Estimates for ideal, clean interfaces

ML-predicted r2SCAN+rVV10 gives LaZn$_{5}$ (10-10)/Sr (10-10) an ideal work of separation (W$_{sep}$) of 1.64 J/m^2.

ML-predicted r2SCAN+rVV10 gives HfIr$_{3}$ (111)/ThIr$_{5}$ (0001) an ideal work of separation (W$_{sep}$) of 5.68 J/m^2.

ML-predicted r2SCAN+rVV10 gives Zr$_{9}$S$_{2}$ (001)/Ba$_{2}$ZrS$_{4}$ (001) (remark: this method failed a lab check: work of separation) an ideal work of separation (W$_{sep}$) of 1.53 J/m^2.

ML-predicted r2SCAN+rVV10 gives NaInSe$_{2}$ (10-14)/LiCl (100) an ideal work of separation (W$_{sep}$) of 0.3 J/m^2.